Calculated results with some random noise added

Ga2O3 (space group C2/m), C_O–V_O pair with charge 0, β-phase / approximate r2SCAN / long-range migration barrier (along [0 1 0]): 3.16 eV